Fm-3m CoSi2(111) on R-3m Ba3V2O8(0001) / ML-r²SCAN+rVV10 (remark: this method failed a lab check) / work of separation: 0.37 J/m²
cubic Cu (100) on top of cubic AlSb (110) / ML-r²SCAN+rVV10 with HSE06 band edges (remark: this method failed a lab check) / electron barrier: 0.92 eV
C12H30IN6NaO6 (space group R-3) / ML-r²SCAN+rVV10 / estimated band gap: 4.34 eV
graphite–monolayer MoSSe (S side down) interface / ML-r²SCAN+rVV10 / unrelaxed work of separation: 0.33 J/m²
Sr3Hf3Te5Mo2S5 (space group P4/mmm) / ML-r2SCAN / shear modulus: 31.2 GPa
amorphous Mg-Ta-Pt-N (30 at.% Ta, 21 at.% Pt and 16 at.% N, balance Mg) / ML-r2SCAN (remark: a learned potential made the glass) / density: 10.61 g/cm³
BeSe2Zn(11-20) (space group R3m) / ML-r2SCAN / ionization potential: 6.03 eV
V5GeSi2 (space group I4/mcm), (001) surface / ML-PBEsol / work function: 4.35 eV